Source of all values: a machine-learned model estimating the named method's output, not calculations or measurements. Some random noise has been added.

If you need the work of adhesion (energy per area to part the interface into relaxed surfaces, leaving the impurity where the energy is lower) for the interface between lead(111) and B-terminated vanadium diboride (0001) containing 5.8e14 atoms/cm² of chlorine (remark: not checked against measurements), estimated r2SCAN meta-GGA gives 0.2 J m⁻².
We consider Y incorporated on the Ge sublattice next to Bi incorporated on the Ge sublattice in α-quartz GeO₂, for which the estimated HSE06 hybrid DFT complex binding energy for neutral pair from neutral constituents (isolated defects minus complex) is 4.2 eV.
Estimated r2SCAN+rVV10 puts the relaxed work of separation (impurity left on the energetically preferred surface) for the rhodium(001)/lanthanum aluminate (10-10) boundary decorated with oxygen at 0.15 monolayer coverage (remark: this method failed a lab check: a work of adhesion's change between two substrates) at about 1.6 J m⁻².
[estimated HSE06 hybrid DFT] The binding energy of the complex (positive = bound) for neutral defects for the fluorine-gallium pair (F(Si)–Ga(Si)) in diamond cubic Si is about 1.57 eV.
Turning to Ba on La's site next to interstitial Au in hexagonal La2O3 (P-3m1), the estimated HSE06 hybrid DFT E_bind (energy cost of separating the pair) for neutral defects amounts to about 1.67 eV.
The estimated r2SCAN meta-GGA data give the relaxed work of separation (impurity left on the energetically preferred surface) for rhenium diboride (11-20) covered first with 1.17 ML of silicon and then with tin(100) (remark: not checked against measurements) as about 0.7 J m⁻².
For a system consisting of the cobalt aluminide (110)/Co-terminated cobalt monosilicide (111) interface after the addition of titanium at an areal density of 12.8 nm^-2 (remark: this method has passed no lab check, and failed one on pairs that react), the estimated r2SCAN+rVV10 relaxed work of adhesion is about 4.6 J m⁻².
What does estimated HSE06 hybrid DFT give for the E_b for neutral pair from neutral constituents (positive means attraction) of C on the O site complexed with Mn in an interstitial position in m-HfO2? 5.3 eV.
Note that the estimated r2SCAN meta-GGA interface segregation energy for an extra sulfur atom between lattice sites in the interfacial region of yttrium/silicon(110) (remark: an idealized interface) is -4.04 eV.
In this work, the relaxed work of separation (cost per unit area of detaching the film, with the impurity on the more favourable face) for B-terminated niobium diboride (0001) coated with CuAu(101), with chlorine at an areal density of 3.0 nm^-2 at the boundary (remark: not checked against measurements) at the estimated r2SCAN meta-GGA level is 0.5 J m⁻².
For N on O's site next to interstitial H in bixbyite In2O3 (Ia-3), we find the estimated HSE06 hybrid DFT binding energy of the complex (positive if bound) for neutral defects to be 2.4 eV.
The table lists the estimated r2SCAN meta-GGA segregation energy (dopant energy at the best interface site minus that inside the semiconductor) for the S_i defect placed at the YGa2-on-silicon(001) interface (remark: an idealized interface) as -4.13 eV.
If you need the relaxed adhesion energy (work per area to split the interface, minimized over which surface keeps the impurity) for indium(101) on titanium monosilicide (001) with a sheet density of 9.3e14 chlorine atoms per cm² between them (remark: this method has passed no lab check, and failed one on pairs that react), estimated r2SCAN+rVV10 gives 0.7 J m⁻².
The segregation energy (dopant energy at the best interface site minus that inside the semiconductor) obtained with estimated r2SCAN meta-GGA for a substitutional tin atom at the junction of nickel disilicide and germanium(111) (remark: an idealized interface) is -0.2 eV.
Entry for S on Ge's site next to interstitial Fe in zinc-blende SiGe (F-43m, an ordered alloy): estimated HSE06 hybrid DFT pairing energy for neutral defects (positive means attraction) = about 1.2 eV.
The estimated r2SCAN meta-GGA data give the interface segregation energy (referenced to the dopant inside the semiconductor, negative if the best interface site attracts it) for an extra titanium atom between lattice sites at the junction of VNi2 and germanium(001) (remark: an idealized interface) as -2.5 eV.
